Estimates, from a fitted model

# ML-estimated band gap [eV]; ML-estimated average volume per atom [Å³]; ML-estimated enthalpy of formation from the elements [eV/atom]
NaZn₂BCl₂O₃ is 6.17, 18.71, -2.1
indium manganese oxide (In₀.₁Mn₀.₉O) is 3.37, 11.50, -2.0
LaSeClO3 is 5.24, 17.52, -2.4
Bi₀.₇As₁.₃Se₃ is 1.07, 25.8, -0.19
indium aluminum selenide (In₁.₆Al₀.₄Se₃) is 2.03, 27.6, -0.75
Ce2Mo2O7 [Fd-3m] is 0.67, 12.79, -2.9
Ge₂Sb₂Te₄.₉O₀.₁ is 0.52, 29.5, -0.18
rubidium dysprosium silver telluride (Rb₂DyAg₃Te₄) is 1.39, 31.5, -0.9
Ba₃V₂(SO₄)₄ is 2.58, 14.21, -2.3
yttrium zinc sulfide (Y₂ZnS₄) [I4̄3d] is 2.73, 23.4, -2.0
Li₃Ta₀.₈P₀.₂O₄ is 5.01, 9.31, -2.7
SbRuS is 0.95, 18.11, -0.47
iron niobium oxide (Fe₁.₉₉₅Nb₀.₀₀₅O₃) is 2.17, 10.09, -1.7
Ba₃La₀.₆Pr₀.₄Nb₃O₁₂ is 4.10, 14.63, -3.3
As2Se2.91S0.09 is 1.88, 25.8, -0.17
CsPrHgTe3 is 1.68, 38.0, -1.1